Surrogate-model predictions

{"formula": "Ca(001)/MoSi2(001) stack", "xc": "ML-predicted r2SCAN+rVV10", "remark": "this method has passed no lab check, and failed one on pairs that react", "interface separation energy [J/m2]": 2.5}
{"formula": "cubic PrPt2(111)/rhombohedral GaF3(0001) interface", "xc": "ML-predicted r2SCAN+rVV10", "remark": "this method failed a lab check: work of separation", "work of separation per unit area [J/m2]": 3}
{"formula": "cubic SnTe(100)/cubic GaAs(100) interface", "xc": "ML-predicted r2SCAN+rVV10", "work of separation per unit area [J/m2]": 0.7}
{"formula": "cubic V3Sb(100)/rhombohedral Bi2Se3(0001) interface", "xc": "ML-predicted r2SCAN+rVV10", "remark": "this method failed a lab check: work of separation", "work of separation per unit area [J/m2]": 2.1}
{"formula": "cubic PrH2(110)/orthorhombic BaTiO3(100) interface", "xc": "ML-predicted r2SCAN+rVV10", "remark": "this method failed a lab check: work of separation", "work of separation per unit area [J/m2]": 1.8}
{"formula": "tetragonal PbTiO3(100)/rhombohedral NaScO2(10-14) interface", "xc": "ML-predicted r2SCAN+rVV10", "work of separation per unit area [J/m2]": 1.2}
{"formula": "cubic RbBr(100)/rhombohedral Ba3V2O8(01-12) interface", "xc": "ML-predicted r2SCAN+rVV10", "work of separation per unit area [J/m2]": 0.4}
{"formula": "I4/mmm WSi2(001) on Cmce Ga(100)", "xc": "ML-predicted r2SCAN+rVV10", "work of separation per unit area [J/m2]": 1.9}
{"formula": "tetragonal TaAs(001)/orthorhombic V3B4(001) interface", "xc": "ML-predicted r2SCAN+rVV10", "work of separation per unit area [J/m2]": 4.9}
{"formula": "cubic CoS2(100)/monoclinic Sr2Ru3O10(10-1) interface", "xc": "ML-predicted r2SCAN+rVV10", "work of separation per unit area [J/m2]": 1}
{"formula": "P4/mmm Ba2Nb5O9(001) on Fm-3m KBr(100)", "xc": "ML-predicted r2SCAN+rVV10", "remark": "this method failed a lab check: work of separation", "work of separation per unit area [J/m2]": 0.4}
{"formula": "cubic K(110)/hexagonal Ti2AlC(0001) interface", "xc": "ML-predicted r2SCAN+rVV10", "work of separation per unit area [J/m2]": 0.9}
{"formula": "cubic PtAl(110)/orthorhombic Ca3SiO(001) interface", "xc": "ML-predicted r2SCAN+rVV10", "remark": "this method failed a lab check: work of separation", "work of separation per unit area [J/m2]": 2.5}
{"formula": "P63/mmc Ti2InN(0001) on R3m GeTe(11-20)", "xc": "ML-predicted r2SCAN+rVV10", "remark": "this method failed a lab check: work of separation", "work of separation per unit area [J/m2]": 2.8}
{"formula": "orthorhombic BaPd(111)/orthorhombic NiB(111) interface", "xc": "ML-predicted r2SCAN+rVV10", "work of separation per unit area [J/m2]": 2.2}
{"formula": "Im-3m Fe(110) on I-42m Cu2ZnGeSe4(101)", "xc": "ML-predicted r2SCAN+rVV10", "remark": "this method failed a lab check: work of separation", "work of separation per unit area [J/m2]": 2.6}
{"formula": "I-42d CdSnAs2(110) on I-42m Cu2HgSiTe4(110)", "xc": "ML-predicted r2SCAN+rVV10", "work of separation per unit area [J/m2]": 0.8}
{"formula": "Pm-3m NbRh3(110) on P-3m1 Sc2C(01-11)", "xc": "ML-predicted r2SCAN+rVV10", "work of separation per unit area [J/m2]": 3.8}
{"formula": "R3c LiTaO3(11-20) on P-3m1 CaMg2Sb2(10-11)", "xc": "ML-predicted r2SCAN+rVV10", "work of separation per unit area [J/m2]": 1.1}
{"formula": "hexagonal Ti2AlN(0001)/hexagonal Hf(0001) interface", "xc": "ML-predicted r2SCAN+rVV10", "work of separation per unit area [J/m2]": 4.2}
{"formula": "Pm-3m HoRh(110) on I222 Ag2BaSnS4(001)", "xc": "ML-predicted r2SCAN+rVV10", "remark": "this method failed a lab check: work of separation", "work of separation per unit area [J/m2]": 2}
{"formula": "cubic AcH2(111)/cubic Co(110) interface", "xc": "ML-predicted r2SCAN+rVV10", "work of separation per unit area [J/m2]": 2.5}
{"formula": "tetragonal VNi3(001)/cubic NdS(100) interface", "xc": "ML-predicted r2SCAN+rVV10", "work of separation per unit area [J/m2]": 2.5}
{"formula": "hexagonal MoC(11-20)/orthorhombic HfSi(210) interface", "xc": "ML-predicted r2SCAN+rVV10", "work of separation per unit area [J/m2]": 3.7}
{"formula": "orthorhombic ScGe2(001)/cubic Ca(110) interface", "xc": "ML-predicted r2SCAN+rVV10", "work of separation per unit area [J/m2]": 2}
{"formula": "tetragonal Pd4S(001)/tetragonal Gd2BiO2(101) interface", "xc": "ML-predicted r2SCAN+rVV10", "work of separation per unit area [J/m2]": 2.3}
{"formula": "tetragonal NbRu(110)/tetragonal Ta2Ni(110) interface", "xc": "ML-predicted r2SCAN+rVV10", "work of separation per unit area [J/m2]": 5.4}
{"formula": "cubic Rh(111)/hexagonal Be(10-11) interface", "xc": "ML-predicted r2SCAN+rVV10", "work of separation per unit area [J/m2]": 5.2}
{"formula": "orthorhombic RuAl2(111)/cubic HoN(100) interface", "xc": "ML-predicted r2SCAN+rVV10", "work of separation per unit area [J/m2]": 2}
{"formula": "Ru(0001)/α-silicon nitride-structured Si3N4(10−10) stack", "xc": "ML-predicted r2SCAN+rVV10", "remark": "this method failed its lab check", "interface separation energy [J/m2]": 2.8}
{"formula": "I4/mcm W2B(001) on Fm-3m Ag(100)", "xc": "ML-predicted r2SCAN+rVV10", "work of separation per unit area [J/m2]": 3.4}
{"formula": "hexagonal Hf(0001)/tetragonal Ni2B(211) interface", "xc": "ML-predicted r2SCAN+rVV10", "work of separation per unit area [J/m2]": 5.1}